Surrogate-model predictions

Al(111)/MgTiO3(10−14) stack | ML-estimated r2SCAN+rVV10 (remark: this method failed a lab check: a work of adhesion's change between two substrates) | work of separation 0.91 J/m²
half-Heusler DyNiSb(110)/orthorhombic Sb2S3(100) | ML-estimated r2SCAN+rVV10 | work of separation 1.21 J/m²
cubic Ba3SnO(100)/cubic CoSi2(110) | ML-estimated r2SCAN+rVV10 | work of separation 2.03 J/m²
hexagonal CuS(0001)/rhombohedral RbLaO2(0001) | ML-estimated r2SCAN+rVV10 (remark: this method failed a lab check: work of separation) | work of separation 0.58 J/m²
orthorhombic MgSiN2(010)/tetragonal AgYTe2(001) | ML-estimated r2SCAN+rVV10 | work of separation 0.88 J/m²
orthorhombic SiSe2(010)/cubic SrZrO3(100) | ML-estimated r2SCAN+rVV10 | work of separation 0.42 J/m²
Ir(111)/polar orthorhombic hafnia-structured ZrO2(100) stack | ML-estimated r2SCAN+rVV10 (remark: this method failed a lab check: a work of adhesion's change between two substrates) | work of separation 1.42 J/m²
tetragonal CsAgO(110)/cubic CsH(100) | ML-estimated r2SCAN+rVV10 | work of separation 0.34 J/m²
anti-ThCr2Si2-type Gd2BiO2(001)/trigonal PtSe2(0001) | ML-estimated r2SCAN+rVV10 | work of separation 2.22 J/m²
Ca(111)/C-ended Ti3AlC(001) stack | ML-estimated r2SCAN+rVV10 (remark: this method has passed no lab check, and failed one on pairs that react) | work of separation 1.63 J/m²
monoclinic TaTe2(20-1)/TiSi2(010) (Cmcm) | ML-estimated r2SCAN+rVV10 | work of separation 1.31 J/m²
cubic LaRh2(100)/orthorhombic perovskite NaMgF3(010) | ML-estimated r2SCAN+rVV10 (remark: this method failed a lab check: work of separation) | work of separation 0.92 J/m²
Fm-3m ScB12(111) on Fm-3m NaI(100) | ML-estimated r2SCAN+rVV10 (remark: this method failed a lab check: work of separation) | work of separation 0.38 J/m²
L12 NbIr3(110)/tetragonal AgAuF4(110) | ML-estimated r2SCAN+rVV10 (remark: this method failed a lab check: work of separation) | work of separation 3.18 J/m²
Fm-3m Pb(110) on Fm-3m Rb2SnCl6(110) | ML-estimated r2SCAN+rVV10 (remark: this method failed a lab check: work of separation) | work of separation 0.25 J/m²
B2 ErMg(111)/γ′-Cu3Al(100) | ML-estimated r2SCAN+rVV10 | work of separation 2.74 J/m²